{"formula": "Au3Ta in contact with SiO2", "xc": "ML-r²SCAN", "remark": "a learned potential made the glass", "unrelaxed interfacial separation energy per unit area [J m⁻²]": 0.1}
{"formula": "crystalline Ni3Pt in contact with HfO2", "xc": "ML-r²SCAN", "remark": "a learned potential made the glass", "unrelaxed interfacial separation energy per unit area [J m⁻²]": 1.5}